# Machine-learning estimates

When tetragonal Cs₂Ag₂TiTe₄ (space group P4₂/mcm) is calculated with ML-r2SCAN+rVV10, the incompressibility is 23.3 GPa.
When orthorhombic Nb₂VB₄ (space group Immm) is calculated with ML-DFT (r2SCAN), the incompressibility is 280 GPa.
We ran ML-DFT-PBEsol on orthorhombic thallous perchlorate (space group Pnma) and found that its incompressibility is 20.6 GPa.
We ran ML-DFT (r2SCAN) on MgTi(AsO3)2 (space group R-3) and found that its incompressibility is 78 GPa.
We ran ML-DFT (r2SCAN) on monoclinic TlBiO₂(OH)₂ (space group Cc) and found that its incompressibility is 65 GPa.
We ran ML-r2SCAN+U on orthorhombic GeTaNbO₆ (space group P2₁2₁2) and found that its incompressibility is 95 GPa.
We ran ML-DFT (r2SCAN) on orthorhombic CeRuC₂ (space group Amm2) and found that its incompressibility is 161 GPa.
When tetragonal Be₂₁Fe₇Bi₇TeS₄₂ (space group P4̄m2) is calculated with ML-DFT (r2SCAN), the incompressibility is 63 GPa.